Compound	Method	Interface energy E_int [J/m2]
InP (110)–Hf5Si3 interface	ML-DFT (r2SCAN)	0.2